Calculated results with some random noise added

rhombohedral lanthanum aluminium oxide (space group #167), nitrogen atom occupying an oxygen lattice site next to a magnesium atom occupying an aluminum lattice site
functional: approximate hybrid DFT (HSE06)
E_bind (Mg_Al[-1] + N_O[-1] -> (Mg_Al-N_O)[-2], positive = bound): -0.46 eV

germanium-I, lattice vacancy next to a substitutional gallium dopant
functional: approximate hybrid DFT (HSE06)
E_bind (Fermi energy at the conduction band edge, positive = bound): 0.18 eV

zincblende gallium monophosphide (space group #216), zinc atom occupying a gallium lattice site next to a nitrogen atom occupying a phosphorus lattice site
functional: approximate hybrid DFT (HSE06)
E_bind (neutral pair from neutral constituents, positive = bound): -0.25 eV

zincblende Si0.5Ge0.5, hydrogen at an interstitial site next to an arsenic atom occupying a silicon lattice site, chemically ordered alloy
functional: approximate hybrid DFT (HSE06)
remark: As_Si–H_i can rearrange into a lower defect
E_bind (As_Si[+1] + H_i[+1] -> (As_Si-H_i)[+2], positive = bound): -0.53 eV

alpha-aluminum(III) oxide (space group #167), yttrium atom occupying an aluminum lattice site next to a carbon atom occupying an aluminum lattice site
functional: approximate hybrid DFT (HSE06)
E_bind (C_Al[+2] + Y_Al[0] -> (C_Al-Y_Al)[+2], positive = bound): 0.67 eV

ordered Hf0.5Zr0.5O2 (space group #7), hydrogen at an interstitial site next to an aluminum atom occupying a hafnium lattice site, chemically ordered alloy
functional: approximate hybrid DFT (HSE06)
E_bind (Fermi energy at mid-gap, positive = bound): 0.86 eV

β-gallium sesquioxide, zirconium atom occupying a gallium lattice site next to a lithium atom occupying a gallium lattice site
functional: approximate hybrid DFT (HSE06)
E_bind (Li_Ga[+1] + Zr_Ga[+1] -> (Li_Ga-Zr_Ga)[+2], positive = bound): -0.46 eV

diamond (carbon), lattice vacancy next to a substitutional silicon dopant
functional: approximate hybrid DFT (HSE06)
E_bind (neutral pair from neutral constituents, positive = bound): 4.6 eV

monoclinic zirconium(IV) oxide, silicon atom occupying a zirconium lattice site next to a gallium atom occupying a zirconium lattice site
functional: approximate hybrid DFT (HSE06)
remark: some electrons of Ga_Zr–Si_Zr(-3) may be the host's own; the host may rearrange around Ga_Zr–Si_Zr(-3); some electrons of Si_Zr(-2) may be the host's own
E_bind (Ga_Zr[-1] + Si_Zr[-2] -> (Ga_Zr-Si_Zr)[-3], positive = bound): 0.09 eV

monoclinic HfO2 (space group P21/c), Si on Hf's site next to interstitial H
functional: approximate hybrid DFT (HSE06)
E_bind (Si_Hf[0] + H_i[+1] -> (Si_Hf-H_i)[+1], positive = bound): 0.36 eV

zincblende gallium monoarsenide (space group #216), hydrogen at an interstitial site next to a magnesium atom occupying a gallium lattice site
functional: approximate hybrid DFT (HSE06)
E_bind (Mg_Ga[-1] + H_i[+1] -> (Mg_Ga-H_i)[0], positive = bound): 0.99 eV

4H-SiC (space group P63mc), Cl on C's site next to Si on C's site
functional: approximate hybrid DFT (HSE06)
E_bind (Cl_C[+1] + Si_C[0] -> (Cl_C-Si_C)[+1], positive = bound): 0.17 eV

rutile tin(IV) oxide (space group #136), hydrogen at an interstitial site next to a tantalum atom occupying a tin lattice site
functional: approximate hybrid DFT (HSE06)
E_bind (Fermi energy at the valence band edge, positive = bound): -0.2 eV

zinc-blende CdTe (space group F-43m), Ga on Cd's site next to P on Te's site
functional: approximate hybrid DFT (HSE06)
remark: the host may rearrange around P_Te(+1)
E_bind (Fermi energy at the valence band edge, positive = bound): 0.64 eV

2H-tungsten(IV) selenide (space group #194), nitrogen atom occupying a selenium lattice site next to a nitrogen atom occupying a selenium lattice site
functional: approximate hybrid DFT (HSE06)
remark: N_Se–N_Se(-2) has its parts in two layers
E_bind (N_Se[-1] + N_Se[-1] -> (N_Se-N_Se)[-2], positive = bound): 0 eV

wurtzite aluminium nitride (space group #186), silicon atom occupying an aluminum lattice site next to a boron atom occupying an aluminum lattice site
functional: approximate hybrid DFT (HSE06)
E_bind (neutral pair from neutral constituents, positive = bound): 1 eV